* Cu2 S5 Si2 Zn1(201̄) slab in Cm, no. 8: ML-DFT (r2SCAN) surface energy 0.4 J/m2
* a-Al₂O₃/crystalline V₃WN₄ interface, with 2 interfacial O atoms per nm²: ML-DFT (r2SCAN) (remark: a learned potential made the glass; this method failed a lab check) effective work function 4.5 eV
* a-Hf-Al-Zr-Si-O-N (cation ratio Hf:Al:Zr:Si = 57:25:14:4, N/(N+O) = 0.21): ML-r2SCAN with HSE06's shift (remark: a learned potential made the glass; this method failed a lab check) predicted Tauc gap 4.0 eV
* Al1 F12 K2 Zn3 in R3̄m, no. 166: ML-DFT (r2SCAN) predicted band gap 0.0 eV
* Ba3 In2 Se6 Sr2 in R3̄m, no. 166: ML-DFT (r2SCAN) formation energy -1.9 eV/atom
* Ag3 Ge1 Zr2 in C222₁, no. 20, Ge and Ag on each other's sites, charge: 0: ML-DFT (r2SCAN) energy to exchange two nearby atoms 0.7 eV
* Pd contact on N-terminated diamond(100): ML-DFT (r2SCAN) interface energy 4.0 J/m²
* In2O3 in Fdd2, (010) surface, from the bulk band edges: ML-DFT (r2SCAN) ionization energy 7.1 eV
* Al2 Au1 Nb1 Pd1 Sc1(001) slab in Pnma, no. 62: ML-DFT (r2SCAN) work function 4.0 eV
* Cd1 Cu2 Se4 in C2/m, no. 12: ML-hybrid DFT (HSE06) predicted band gap 0.0 eV
* amorphous S23Se77: ML-r2SCAN+D3 (remark: a learned potential made the glass) formation energy 0.1 eV/atom
* KMn7Ru2N4 in P4/mmm: ML-DFT (r2SCAN) bulk modulus 85 GPa
* Cr1 F7 Mg1 Sr1(010) slab in P2/c, no. 13, from the bulk band edges: ML-r2SCAN+U ionization energy 7.8 eV
* I41/amd Sn(100) on Pnma BaI2(001): ML-r2SCAN+rVV10 (remark: this method failed a lab check) work of separation 0.3 J/m²
* Li4 Mo1 O5(11̄1) slab in P1̄, no. 2: ML-DFT (r2SCAN) ionization energy 6.0 eV
* a-Sb–Se–S (15 at.% Sb, 64 at.% Se and 21 at.% S): ML-r2SCAN+rVV10 (remark: a learned potential made the glass) density 4.2 g/cm³
* Cu(001) coating on α-MoB-structured WB(112): ML-r2SCAN+rVV10 (remark: this method failed a lab check) work of separation 3.6 J/m²
* Na contact on AlGaN₂(101̄0): ML-DFT (r2SCAN) interface energy 1.3 J/m²
* Co1 Ni2 Pt1(102) slab in P4/mmm, no. 123: ML-DFT (r2SCAN) surface energy 2.0 J/m2
* Ag4 Ba2 Ga3 Mg1 in P4̄m2, no. 115: ML-DFT (r2SCAN) shear modulus 13 GPa
* NbPd in Immm, (123) surface: ML-DFT (r2SCAN) work function 4.5 eV
* a-Si-B-Mg-O-N (cation ratio Si:B:Mg = 43:34:23, N/(N+O) = 0.09): ML-r2SCAN+rVV10 (remark: a learned potential made the glass) density 2.4 g/cm³
* ErSi contact on H-terminated diamond(100): ML-r2SCAN with HSE06 band edges (remark: this method failed a lab check; 4f levels left out) electron barrier 3.9 eV
* a-Al₀.₆₇Si₀.₂Zr₀.₁₃Ox: ML-r2SCAN+rVV10 (remark: a learned potential made the glass) Young's modulus 131 GPa